Machine-learning estimates, not calculations

monoclinic HfO2, one Ag atom in place of a host Hf atom in the first coordination shell of the F_i defect; ML-estimated HSE06; charge-conserving binding energy for Ag_Hf(-1) + F_i(0) → Ag_Hf–F_i(-1): 1.32 eV